Rough figures, taken from calculations and perturbed at random

Within approximate HSE06, the Br interstitial carrying total charge -1 in TiO2 in I41/amd (anatase) is found to have a migration barrier (within the (0 0 1) plane) of 0.88 eV.
Vacancy-assisted Bi on Si sites (with V_Si) [-2] in 4H-SiC (unpaired electrons: 1) was studied in approximate r2SCAN, where its migration barrier (within the (0 0 1) plane) equals 2.91 eV.
Substitutional N on the O sublattice diffusing with a O vacancy with charge +1 in Sc2O3 in Ia-3 (bixbyite) was studied in approximate r2SCAN, where its activation energy for migration (in all three dimensions) equals 1.25 eV.
Interstitial Ge carrying total charge 0 in SnO (tetragonal) was studied in approximate r2SCAN, where its migration enthalpy (within the (0 0 1) plane) equals 0.25 eV.